Estimated by a model fitted to DFT

Q: What does ML-estimated r2SCAN give for titanium hopping via vacancies in BeO (P63mc) (wurtzite, on Be's site, paired with a vacancy of Be, charge -2)?
A: The hopping barrier for long-range diffusion is 2.42 eV.

Task: estimate the surrogate r2SCAN result for Ag migration by the interstitial mechanism in GeO2 (P3121) (α-quartz, charge +2).
Answer: long-range migration barrier 0.28 eV

Q: What does ML-HSE06 give for a N vacancy paired with an extra, interstitial F atom in cubic BN?
A: The binding energy for all-neutral constituents is 6.56 eV.

Q: What does ML-estimated r2SCAN give for interstitial Ge atoms [0] in ZnTe (F-43m) (zinc-blende)?
A: The activation energy for migration is 0.47 eV.

Task: estimate the surrogate HSE06 result for the Mn interstitial and the Co_i defect on neighbouring sites in theta-Al2O3.
Answer: complex binding energy, Co_i(0) + Mn_i(0) → Co_i–Mn_i(0) 0.71 eV

Task: estimate the surrogate HSE06 result for Sn on Si's site next to interstitial Be in silicon.
Answer: binding energy when E_F lies at the valence band's top 0.1 eV

Q: What does ML-estimated r2SCAN give for Re atom at an interstitial site carrying total charge -1 in SiGe (F-43m) (ordered zinc-blende)?
A: The migration barrier is 1.36 eV.

Task: estimate the estimated HSE06 result for Mg on In's site next to interstitial Mn in InGaZnO4 (P2/m) (an ordered alloy) (remark: shallow levels aren't counted).
Answer: transition level above valence band (+2/+1) 1.54 eV

Task: estimate the ML-predicted HSE06 result for Ta on Hf's site next to interstitial Li in Hf0.5Zr0.5O2 in hafnia's polar orthorhombic form, with Hf and Zr in alternate (001) planes (remark: shallow levels aren't counted).
Answer: (0/-2) level measured from the valence band maximum 4.86 eV

Task: estimate the ML-HSE06 result for the Si_O-Ta_Hf pair in monoclinic HfO2 (remark: shallow levels aren't counted).
Answer: transition level above valence band (+1/0) 3 eV

Task: estimate the ML-predicted HSE06 result for a C_i interstitial paired with a Ni_i interstitial in monoclinic ZrO2.
Answer: binding energy evaluated at mid-gap 0.06 eV

Q: What does ML-predicted HSE06 give for In substituting for Ti beside C in place of one Ti atom in rutile TiO2 (P42/mnm)?
A: The binding energy (positive if they attract) (C_Ti(+1) + In_Ti(-1) → C_Ti–In_Ti(0)) is 0.4 eV.

Q: What does ML-HSE06 give for an extra Fe atom between lattice sites in the first coordination shell of a single S atom replacing As in zinc-blende GaAs (F-43m) (remark: shallow levels aren't counted)?
A: The +2/+1 charge-state transition energy above the VBM is 0.32 eV.

Task: estimate the ML-HSE06 result for the interstitial Ge atom carrying total charge 0 in AlAs (zinc-blende).
Answer: migration energy 1.02 eV

Task: estimate the ML-predicted HSE06 result for the N_Te-Ni_i complex in zinc-blende CdTe.
Answer: binding energy of the complex formed via N_Te(-1) + Ni_i(0) → N_Te–Ni_i(-1) 0.31 eV

Task: estimate the ML-HSE06 result for Sb occupying one C site next to a single Sb atom replacing C in diamond.
Answer: complex binding energy for total charge +2 -4.19 eV

Q: What does estimated HSE06 give for one Ga atom in place of a host Sb atom adjacent to one Ti atom in place of a host Ga atom in zinc-blende GaSb?
A: The reaction energy gain for Ga_Sb(-2) + Ti_Ga(+1) → Ga_Sb–Ti_Ga(-1) is 0.76 eV.

Task: estimate the surrogate HSE06 result for the nearest-neighbour pair of Li on the Ga sublattice and interstitial N in wurtzite GaN.
Answer: pair binding energy at total charge -1 2.26 eV

Q: What does surrogate HSE06 give for C on Sr's site next to Ge on Ti's site in antiferrodistortive SrTiO3 (remark: shallow levels aren't counted)?
A: The transition level above valence band (+2/0) is 2.33 eV.

Q: What does estimated HSE06 give for P at a site normally held by La as a nearest neighbour of Sr on the La sublattice in rhombohedral perovskite LaAlO3 (remark: shallow levels aren't counted)?
A: The transition level above valence band (+2/+1) is 0.29 eV.

Q: What does ML-estimated HSE06 give for Te interstitial, q = +6 in Ga2O3 (C2/m) (β-phase)?
A: The migration energy is 2.45 eV.

Task: estimate the estimated HSE06 result for Cu on Mg's site next to Ge on Mg's site in periclase (MgO) (remark: shallow levels aren't counted).
Answer: transition level above valence band (+3/+2) 0.3 eV

Q: What does estimated HSE06 give for the +1 state of the Cr_C-V_C pair in SiC (F-43m) (3C)?
A: The activation energy for migration is 5.47 eV.

Task: estimate the ML-estimated HSE06 result for a nearest-neighbor pair of antimony replacing a silicon atom and sulfur substituting for oxygen in low quartz (SiO2).
Answer: binding energy (positive if they attract) (between neutral defects) 1.2 eV

Task: estimate the ML-r2SCAN result for the +2 state of Ru_int in MoS2 (bulk 2H).
Answer: hopping barrier for long-range diffusion 1.36 eV

Q: What does estimated HSE06 give for the Fe_Al-Li_Al pair in wurtzite AlN?
A: The binding energy of the complex formed via Fe_Al(0) + Li_Al(-1) → Fe_Al–Li_Al(-1) is 0.36 eV.

Task: estimate the ML-r2SCAN result for He_i in fcc Au.
Answer: migration enthalpy 0.17 eV

Task: estimate the ML-predicted r2SCAN result for Si in interstitial configuration [0] in zinc-blende ZnS.
Answer: migration enthalpy 0.8 eV

Q: What does estimated r2SCAN give for the +1 state of the interstitial Cu atom in orthorhombic YF3?
A: The activation energy for migration is 1.07 eV.

Q: What does ML-predicted r2SCAN give for interstitially diffusing Zr [+4] in fluorite CaF2?
A: The migration barrier is 2.62 eV.

Q: What does ML-HSE06 give for a complex of a Ta dopant on an In site and interstitial vanadium in zinc-blende InP (No. 216)?
A: The association energy (neutral pair from neutral constituents, isolated defects minus complex) is 0.8 eV.

Task: estimate the ML-HSE06 result for Ga on In's site next to interstitial vanadium (V, which isn't a vacancy) in bixbyite In2O3 (Ia-3).
Answer: binding energy of the complex (energy cost of separating the pair) for neutral pair from neutral constituents 0.49 eV